Estimated by a model fitted to DFT

ML-r²SCAN+rVV10 run on Im-3m Nb(110) on Fd-3m ZrW2(110) finished: separation work = 4.58 J/m2
ML-r²SCAN+rVV10 run on Sr2GeSe4 (100) with a cubic CuI (110) overlayer finished: separation work = 0.45 J/m2